Values estimated by a neural network (not calculations)

compound	symmetry	case	method	remark	result
arsenic(0001)/ML palladium disulfide	-	-	ML-r²SCAN+rVV10 with HSE06 band edges	this method failed a lab check	electron barrier 0.55 eV
Zr19S36	P-3m1, no. 164	-	ML-DFT (r2SCAN)	-	estimated band gap 0.00 eV
interface of germanium with ZnMgSe (Zn content 31.25%), strained to In0.0625Ga0.9375As (001)	-	-	ML-HSE06 with spin–orbit coupling	this method failed a lab check	electron barrier from the first layer into the second 0.27 eV
kagome-staircase Ni3V2O8	-	Ni vacancy diffusion, ion charge: 2, path: the easiest	ML-r²SCAN on a learned potential's paths	-	migration barrier 1.27 eV